Surrogate-model predictions

Within ML-estimated HSE06, the complex formed by a N vacancy and a Mg atom occupying a B lattice site in c-BN is found to have a binding energy of the complex (Mg_B[0] + V_N[+2] -> (Mg_B-V_N)[+2], positive = bound) of 4.29 eV.
Within ML-HSE06, the complex formed by a Te atom occupying an O lattice site and a Mn atom occupying a Hf lattice site in monoclinic HfO₂ (remark: shallow levels aren't counted) is found to have an ε(+1/−1) − Ev of 2.42 eV.
The complex formed by a Lu atom occupying a Hf lattice site and an Ag atom occupying a Hf lattice site in hafnon (HfSiO₄) was studied in ML-estimated HSE06 (remark: shallow levels aren't counted), where its ε(−3/−4) − Ev equals 2.6 eV.
Within surrogate HSE06, migration of the Mn interstitial in 4H-SiC in P6₃mc (1+ charge state) is found to have a migration barrier of 3.35 eV.